Values estimated by a neural network for materials that may not exist.

Calculations on K2CaYbP2 (P-4m2) with ML-GW (G₀W₀@HSE06) yield a predicted VBM–CBM gap of 1.61 eV. Calculations on the cubic SrSe(100)/orthorhombic CaSO4(010) heterojunction with ML-r²SCAN+rVV10 with HSE06 band edges yield a valence band offset of SrSe with respect to CaSO4 of 3.76 eV. Calculations on TiP/GaP(100) with ML-r²SCAN with HSE06 band edges (remark: this method failed a lab check) yield an n-SBH of 1.13 eV. Calculations on the (001) surface of RbHg2Sb2 (I4/mmm) with ML-r²SCAN+rVV10 yield a WF of 2.53 eV. With ML-r²SCAN+rVV10, we obtain for the Ti(0001)/monolayer PtSe2 contact a Wad (unrelaxed) of 3.93 J m-2. Calculations on Zr6P5 (P4/mmm) with ML-r²SCAN yield a formation energy per atom of -1.34 eV atom⁻¹. With ML-r²SCAN+rVV10, we obtain for Na15C8N12 (C2) a bulk modulus of 37.0 GPa. With ML-r²SCAN, we obtain for Hf2Ga3/Cd2SeTe(001) a γ_int of 0.46 J m-2. Calculations on SnV4O12 (P-1) with ML-HSE yield a high-frequency dielectric constant of 4.09. With ML-r²SCAN+D3, we obtain for a-Ga–Ge–Te (48 at.% Ga, 35 at.% Ge and 17 at.% Te) (remark: a learned potential made the glass) a predicted band gap Eg excluding band-tail states of 1.39 eV. Calculations on the CdTe0.8125Se0.1875/Mg0.625Zn0.375Te heterojunction, pseudomorphic on CdTe(001) with ML-HSE06 with spin–orbit coupling (remark: this method failed a lab check) yield a valence band offset of CdSe0.1875Te0.8125 with respect to Zn0.375Mg0.625Te of 0.27 eV. Calculations on BaCaCu2S2F2 (P4mm) with ML-r²SCAN yield a CBM effective mass of 0.43 m0.